* La2Nb4GaSn3 (P-4m2): ML-DFT-r2SCAN cell volume per atom 23.3 Å³/atom